Surrogate-model predictions for materials that may not exist (not calculations):

1. TiSi/HfO2: ML-r2SCAN (remark: a learned potential made the glass; this method failed a lab check) Φ_m,eff 3.72 eV
2. ScW/Al2O3: ML-r2SCAN (remark: a learned potential made the glass; this method failed a lab check) Φ_m,eff 3.43 eV
3. PtLu on amorphous SiO2: ML-r2SCAN (remark: a learned potential made the glass; this method failed a lab check) Φ_m,eff 3.50 eV
4. crystalline Al3TaN4/HfO2: ML-r2SCAN (remark: a learned potential made the glass; this method failed a lab check) Φ_m,eff 3.79 eV
5. RhHf/ZrO2, with 2 interfacial O atoms per nm²: ML-r2SCAN (remark: a learned potential made the glass; this method failed a lab check) Φ_m,eff 3.74 eV
6. HfSi3/HfO2: ML-r2SCAN (remark: a learned potential made the glass; this method failed a lab check) Φ_m,eff 3.85 eV
7. crystalline VTiN2/ZrO2, with 4.5 interfacial O atoms per nm²: ML-r2SCAN (remark: a learned potential made the glass; this method failed a lab check) Φ_m,eff 5.00 eV
8. Pt3Ni/ZrO2, with 2 interfacial O atoms per nm²: ML-r2SCAN (remark: a learned potential made the glass; this method failed a lab check) Φ_m,eff 5.32 eV
9. crystalline Mo3HfN4 on amorphous Al2O3: ML-r2SCAN (remark: a learned potential made the glass; this method failed a lab check) Φ_m,eff 3.45 eV
10. crystalline NbZrC2 on amorphous Al2O3: ML-r2SCAN (remark: a learned potential made the glass; this method failed a lab check) Φ_m,eff 3.92 eV
11. crystalline Au3TaC4 on amorphous HfO2 with 4.5 O/nm² between them: ML-r2SCAN (remark: a learned potential made the glass; this method failed a lab check) Φ_m,eff 4.61 eV
12. MoTc/Al2O3: ML-r2SCAN (remark: a learned potential made the glass; this method failed a lab check) Φ_m,eff 4.06 eV
13. W3Cd/HfO2: ML-r2SCAN (remark: a learned potential made the glass; this method failed a lab check) Φ_m,eff 3.85 eV
14. Sn3Ni/Al2O3: ML-r2SCAN (remark: a learned potential made the glass; this method failed a lab check) Φ_m,eff 4.33 eV
15. crystalline W3Zn on amorphous SiO2: ML-r2SCAN (remark: a learned potential made the glass; this method failed a lab check) Φ_m,eff 4.27 eV
16. crystalline MoAlN2 on amorphous HfSiO4: ML-r2SCAN (remark: a learned potential made the glass; this method failed a lab check) Φ_m,eff 3.87 eV
17. crystalline Zr3HfC4/Al2O3: ML-r2SCAN (remark: a learned potential made the glass; this method failed a lab check) Φ_m,eff 4.50 eV
18. crystalline V3HfN4/HfO2: ML-r2SCAN (remark: a learned potential made the glass; this method failed a lab check) Φ_m,eff 3.78 eV
19. largely disordered AgOs/Al2O3, with 4.5 interfacial O atoms per nm²: ML-r2SCAN (remark: a learned potential made the glass; this method failed a lab check) Φ_m,eff 5.30 eV
20. HfN on amorphous ZrO2 with 7 O/nm² between them: ML-r2SCAN (remark: a learned potential made the glass; this method failed a lab check) Φ_m,eff 3.98 eV
21. crystalline Ir3Ni/Al2O3: ML-r2SCAN (remark: a learned potential made the glass; this method failed a lab check) Φ_m,eff 5.25 eV
22. Tl3Hf on amorphous SiO2: ML-r2SCAN (remark: a learned potential made the glass; this method failed a lab check) Φ_m,eff 3.81 eV
23. Ga3Nb/ZrO2: ML-r2SCAN (remark: a learned potential made the glass; this method failed a lab check) Φ_m,eff 4.00 eV
24. crystalline IrMo on amorphous HfO2 with 4.5 O/nm² between them: ML-r2SCAN (remark: a learned potential made the glass; this method failed a lab check) Φ_m,eff 4.86 eV